Output of a DFT surrogate for known or invented materials.

At the ML-DFT (r2SCAN) level, SrLaPrTiGe2S8 (space group Imm2, No. 44) shows a maximum phonon gap of 19 cm-1.
According to ML-r²SCAN+rVV10, C16H10CdN6S2 (space group P-1, No. 2) has a maximum phonon gap of 1170 cm-1.
At the ML-r²SCAN+rVV10 level, RaSr3Ca4Sb4O2 (space group I-42d, No. 122) shows a maximum phonon gap of 10 cm-1.
At the ML-DFT (r2SCAN) level, V16Ga8B7C (space group I4/mmm, No. 139) shows a maximum phonon gap of 146 cm-1.
At the ML-DFT (r2SCAN) level, MgPd5Se (space group P4/mmm, No. 123) shows a maximum phonon gap of 15 cm-1.
At the ML-DFT (r2SCAN) level, Ag3Al2F9 (space group R-3c) shows a maximum phonon gap of 51 cm-1.
According to ML-DFT (r2SCAN), ZnAs2O4 (zinc metaarsenite) (space group P42/mbc, No. 135) has a maximum phonon gap of 32 cm-1.
At the ML-r²SCAN+rVV10 level, HgB2Te2Se2 (space group C2) shows a maximum phonon gap of 205 cm-1.
At the ML-r²SCAN+rVV10 level, MnGeO4 (space group P2/m) shows a maximum phonon gap of 12 cm-1.
According to ML-DFT (r2SCAN), Hf2GeC (space group P63/mmc, No. 194) has a maximum phonon gap of 273 cm-1.
At the ML-r²SCAN+rVV10 level, ZnCdInTePSe (space group P-1, No. 2) shows a maximum phonon gap of 52 cm-1.
At the ML-DFT (r2SCAN) level, Na4Ga3Si3O12I (space group P-43n, No. 218) shows a maximum phonon gap of 224 cm-1.